Approximate values from a learned model for real and hypothetical materials.

| Formula | Method | Interlayer distance at the interface [Å] |
|---|---|---|
| W(110) on ZrO2(001) (baddeleyite structure) | ML-r²SCAN+rVV10 | 1.50 |